About these data: all values are estimated by a machine-learned model of the named method and are neither calculated nor measured. Some random noise has been added.

The defect-pair binding energy (all species neutral, positive for attraction) for the H adatom captured by the Mo monovacancy in single-layer MoTe2, according to ML-HSE06, is about 0.9 eV.
The complex binding energy (neutral pair from neutral constituents, positive if bound) obtained with ML-HSE06 for interstitial Ni paired with interstitial B ($\mathrm{Ni_{i}}$–$\mathrm{B_{i}}$) in wurtzite gallium nitride (P6$_3$mc, #186) is 2.2 eV.
The ML-HSE06 prediction for the association energy (neutral pair from neutral constituents, positive if bound) of a nearest-neighbor H_i–Va_Ge pair in rutile germanium dioxide (P42/mnm, tetragonal) is 4.5 eV.
For a single vanadium adatom directly beside one Cr atom in place of a host W atom in single-layer WSe2, we find the ML-HSE06 pair binding energy (neutral charge states, negative if unbound) to be 2.2 eV.
With the ML-HSE06 functional, the binding energy (positive if they attract) (between neutral defects) for a Fe–Pt defect pair (FeB–PtB) in cubic BAs (F-43m) works out to about 0.6 eV.
